Approximate values from a learned model for known or invented materials

| crystal | symmetry | theory | intensity reflection coefficient at 450 nm [%] |
|---|---|---|---|
| LaPd6Al | P4/mmm | ML-r²SCAN | 53.8 |
| Hf8Mg4Ni7Rh | C222 | ML-r²SCAN | 50.4 |
| HfFe3 | Pmmn | ML-r²SCAN | 53.3 |
| Zn2Pd3 | P-3m1 | ML-r²SCAN | 53.0 |
| ZrRh5Al4 | P4/mmm | ML-r²SCAN | 45.1 |
| Sr4AlGa4Au4 | Pmmn | ML-r²SCAN | 50.7 |
| Zr6Pd16Si7 | Fm-3m | ML-r²SCAN | 50.2 |
| CrFe2O6 | P-31m | ML-r²SCAN | 31.4 |